Estimates for ideal, clean interfaces

Formula, Method, Remark, Work of separation [J/m²]
film of body-centered cubic K (100) on trigonal Er2O2Se (0001), ML-estimated r2SCAN+rVV10, this method failed a lab check: work of separation, 0.6
film of cubic pyrochlore Ca2Ta2O7 (110) on pyrochlore Gd2Sn2O7 (110), ML-estimated r2SCAN+rVV10, -, 1.38
film of rhombohedral RbTmO2 (0001) on triclinic CaGe2O5 (10-1), ML-estimated r2SCAN+rVV10, -, 0.46
P63/mcm Ti5Si3(10-10) on Fm-3m ScAs(100), ML-estimated r2SCAN+rVV10, -, 2.55
film of orthorhombic ScGe (111) on body-centered cubic K (100), ML-estimated r2SCAN+rVV10, -, 0.66
film of B2 HoHg (110) on orthorhombic BaAg2 (011), ML-estimated r2SCAN+rVV10, -, 1.43
Pm-3m BaMoO3(100) on Pnma YCuS2(100), ML-estimated r2SCAN+rVV10, this method failed a lab check: work of separation, 1.12
film of tetragonal CaMoO4 (001) on tetragonal SrMoO4 (001), ML-estimated r2SCAN+rVV10, -, 1.4